Machine-learning estimates, not calculations

| Compound | Method | Remark | Work of separation [J/m²] |
|---|---|---|---|
| Ba2HfS4(110) on CuInSe2(101) | ML-r2SCAN+rVV10 | - | 0.73 |
| TiAl(001) on AgGaSe2(103) | ML-r2SCAN+rVV10 | this method failed a lab check: work of separation | 3.24 |
| P63/mmc Mg(10-10) on I-42d CuInS2(101) | ML-r2SCAN+rVV10 | this method failed a lab check: work of separation | 1.37 |
| PrMg(110) on LuPd(100) | ML-r2SCAN+rVV10 | - | 2.39 |
| 1T'-MoTe2(001) on RbLuSe2(0001) | ML-r2SCAN+rVV10 | this method failed a lab check: work of separation | 0.33 |
| CuS(0001) on TmMg(110) | ML-r2SCAN+rVV10 | - | 3.42 |
| LaCd(100) on Y3TaO7(010) | ML-r2SCAN+rVV10 | this method failed a lab check: work of separation | 1.41 |
| WSe2(0001) on Sr2NBr(10-14) | ML-r2SCAN+rVV10 | - | 0.48 |
| ThTe(110) on YAlO3(001) | ML-r2SCAN+rVV10 | this method failed a lab check: work of separation | 1.95 |
| P6322 Ni3N(10-11) on P63/mmc TaS2(0001) | ML-r2SCAN+rVV10 | - | 2.39 |
| Zr2Ni(211) on Po(100) | ML-r2SCAN+rVV10 | - | 2.65 |
| C2/m TiO(201) on P4mm BaTiO3(110) | ML-r2SCAN+rVV10 | this method failed a lab check: work of separation | 2.17 |
| FeB(110) on Mg3NF3(100) | ML-r2SCAN+rVV10 | this method failed a lab check: work of separation | 1.29 |
| Os(0001) deposited on Mg-ended KMgF3(001) | ML-r2SCAN+rVV10 | this method failed a lab check: a work of adhesion's change between two substrates | 0.59 |
| LaCd(111) on In(001) | ML-r2SCAN+rVV10 | - | 2.11 |
| MgO(100) on AgInSe2(110) | ML-r2SCAN+rVV10 | - | 0.35 |